Values estimated by a neural network for materials that may not exist (not calculations):

Within ML-RPBE, the (001) surface of Ca4ThRu2Pt3Au4 (space group I4/mmm) is found to have a RPBE adsorption energy of O of 0.8 eV.